Surrogate-model predictions

At the ML-HSE level, P on Si's site next to Sb on C's site in 4H-SiC [P63mc] shows a pair binding energy (energy cost of separating the pair) for P_{Si}[+] + Sb_{C}[+] -> (P_{Si}-Sb_{C})[2+] of -0.27 eV. According to ML-HSE, a defect pair of an arsenic dopant on a silicon site and a beryllium dopant on a silicon site in alpha-quartz silica has a pair binding energy (energy cost of separating the pair) for As_{Si}[+] + Be_{Si}[−] -> (As_{Si}-Be_{Si})[0] of 1.55 eV. At the ML-predicted HSE level, a defect pair of an aluminum dopant on a tin site and an interstitial cobalt atom in alpha-tin monoxide [P4/nmm] shows a pair binding energy (energy cost of separating the pair) for neutral defects of 1.02 eV. At the ML-predicted HSE level, a defect pair of a molybdenum dopant on a zirconium site and a tungsten dopant on a zirconium site in baddeleyite (zirconia) shows a pair binding energy (energy cost of separating the pair) for Mo_{Zr}[−] + W_{Zr}[0] -> (Mo_{Zr}-W_{Zr})[−] of 0.13 eV. According to ML-HSE, a defect pair of a lanthanum dopant on a silicon site and nitrogen on the oxygen site in sinoite (disilicon dinitride oxide) has a pair binding energy (energy cost of separating the pair) for Fermi level in the middle of the gap of -0.98 eV. At the ML-HSE level, a defect pair of a nitrogen-site vacancy and a nitrogen-site vacancy in beta-silicon nitride shows a pair binding energy (energy cost of separating the pair) for V_{N}[2−] + V_{N}[−] -> (V_{N}-V_{N})[3−] of 0.6 eV. At the ML-HSE level, P on Al's site next to Sn on Al's site in wurtzite AlN [P63mc] shows a pair binding energy (energy cost of separating the pair) for P_{Al}[0] + Sn_{Al}[−] -> (P_{Al}-Sn_{Al})[−] of 1.2 eV. According to surrogate HSE, a defect pair of a silver dopant on a tungsten site and a sulfur-site vacancy in 2H-tungsten disulfide has a pair binding energy (energy cost of separating the pair) for Fermi level at the valence band maximum of 1.51 eV.